Calculated results with some random noise added

We ran approximate r²SCAN on Cu interstitial migration in polar orthorhombic HfO$_{2}$ (q=+1) and found that its migration barrier (along [0 0 1]) is 1.06 eV.
When Si on In's site next to interstitial H in zinc-blende InP (space group F-43m) is calculated with approximate HSE06, the binding energy (positive if they attract) (Si_In(+1) + H_i(-1) → Si_In–H_i(0)) is 0.69 eV.